Machine-learning estimates, not calculations

We ran surrogate r2SCAN+rVV10 on cubic YIr2(110) on a cubic SrMg(110) substrate and found that its separation work is 2.9 J/m^2.

When Pnma K2SO4(100) on Fm-3m MgO(100) is calculated with surrogate r2SCAN+rVV10, the separation work is 0.4 J/m^2.

When the NbN(110)/Pb(001) interface is calculated with surrogate r2SCAN+rVV10 (remark: this method has passed no lab check, and failed one on pairs that react), the ideal work of separation (W_sep) is 1.6 J/m^2.

When P-3m1 PdTe2(0001) on Pm-3n Mo3Ga(111) is calculated with surrogate r2SCAN+rVV10, the separation work is 3 J/m^2.

We ran surrogate r2SCAN+rVV10 on brownmillerite Ba2In2O5(100) on a hexagonal InN(10-10) substrate and found that its separation work is 2.4 J/m^2.

We ran surrogate r2SCAN+rVV10 on cubic Ir(110) on a C49 ZrSi2(001) substrate and found that its separation work is 5.1 J/m^2.

We ran surrogate r2SCAN+rVV10 on tetragonal Nb5Si3(110) on a hexagonal Pt2B(0001) substrate and found that its separation work is 4.5 J/m^2.

We ran surrogate r2SCAN+rVV10 on hexagonal Tc(0001) on a monoclinic Pt6Si5(001) substrate and found that its separation work is 4.2 J/m^2.

We ran surrogate r2SCAN+rVV10 on orthorhombic IrSi(010) on a face-centered cubic Ag(110) substrate and found that its separation work is 2.4 J/m^2.

We ran surrogate r2SCAN+rVV10 on cubic LaPt2(100) on a NaCl-type LiH(100) substrate (remark: this method failed a lab check: work of separation) and found that its separation work is 1.5 J/m^2.

We ran surrogate r2SCAN+rVV10 on cubic TiW(110) [bcc (110)] on a cubic FeNi3(100) substrate and found that its separation work is 5.9 J/m^2.

We ran surrogate r2SCAN+rVV10 on tetragonal YSi2(001) on a tetragonal TaO2(110) substrate and found that its separation work is 1.3 J/m^2.

When B20 PdGa(111) on a cubic Fe(111) substrate is calculated with surrogate r2SCAN+rVV10, the separation work is 4 J/m^2.

When tetragonal BaO2(001) on an orthorhombic antiperovskite Ba3GeO(010) substrate is calculated with surrogate r2SCAN+rVV10, the separation work is 0.8 J/m^2.

We ran surrogate r2SCAN+rVV10 on hexagonal Mg(0001) on a rhombohedral RbSmS2(10-14) substrate (remark: this method failed a lab check: work of separation) and found that its separation work is 0.6 J/m^2.

When pyrochlore Bi2Ir2O7(100) on a sillenite Bi12GeO20(100) substrate is calculated with surrogate r2SCAN+rVV10 (remark: this method failed a lab check: work of separation), the separation work is 1.2 J/m^2.

When tetragonal SnO2(110) on an orthorhombic PtO2(010) substrate is calculated with surrogate r2SCAN+rVV10, the separation work is 2 J/m^2.

We ran surrogate r2SCAN+rVV10 on tetragonal Sn(100) on a zinc-blende ZnTe(110) substrate (remark: this method failed a lab check: work of separation) and found that its separation work is 0.4 J/m^2.

We ran surrogate r2SCAN+rVV10 on hexagonal Zn(0001) on a cubic Li2AgSb(110) substrate (remark: this method failed a lab check: work of separation) and found that its separation work is 1 J/m^2.

We ran surrogate r2SCAN+rVV10 on orthorhombic Cu2SnTe3(101) on a cubic Ba3SnO(111) substrate and found that its separation work is 1.5 J/m^2.

We ran surrogate r2SCAN+rVV10 on the NbN(110)/CuAu(101) interface (remark: this method has passed no lab check, and failed one on pairs that react) and found that its ideal work of separation (W_sep) is 2.8 J/m^2.

We ran surrogate r2SCAN+rVV10 on C40 NbGe2(0001) on a hexagonal Sr(0001) substrate and found that its separation work is 1.9 J/m^2.

We ran surrogate r2SCAN+rVV10 on delafossite PtCoO2(11-20) on a cubic ErSb(100) substrate and found that its separation work is 2.4 J/m^2.

We ran surrogate r2SCAN+rVV10 on P-3m1 HfTe2(0001) on R-3m RbTmO2(10-14) (remark: this method failed a lab check: work of separation) and found that its separation work is 0.4 J/m^2.

When cubic CoSi2(110) on a TaN(10-10) (P-62m) substrate is calculated with surrogate r2SCAN+rVV10, the separation work is 3.7 J/m^2.

We ran surrogate r2SCAN+rVV10 on P42/mnm Ti2N(110) on R-3m KErS2(0001) (remark: this method failed a lab check: work of separation) and found that its separation work is 1.1 J/m^2.

When Pm-3m TmTl(110) on Pmmn Cu3Al(100) is calculated with surrogate r2SCAN+rVV10, the separation work is 2.4 J/m^2.

We ran surrogate r2SCAN+rVV10 on cubic TiNiSn(110) on a cubic GeTe(110) substrate and found that its separation work is 2.2 J/m^2.

When the Na2O(110)/Ru(0001) interface is calculated with surrogate r2SCAN+rVV10 (remark: this method failed a lab check: a work of adhesion's change between two substrates), the ideal work of separation (W_sep) is 1.2 J/m^2.

When α-BaCu2S2(001) on an orthorhombic CaCl2(110) substrate is calculated with surrogate r2SCAN+rVV10, the separation work is 0.8 J/m^2.

We ran surrogate r2SCAN+rVV10 on orthorhombic BaPd(010) on an orthorhombic NbB(111) substrate and found that its separation work is 1.5 J/m^2.

When hexagonal WC(10-11) on a CrB-type TaB(111) substrate is calculated with surrogate r2SCAN+rVV10, the separation work is 5.7 J/m^2.